Estimated by a model fitted to DFT

According to ML-r²SCAN+rVV10, Hf$_3$Te$_2$(001) on YbIn(100) has an interfacial work of separation of 1.36 J m⁻².
According to ML-r²SCAN+rVV10, BaCu$_2$O$_2$(100) on SrBiO$_3$(011) has an interfacial work of separation of 1.36 J m⁻².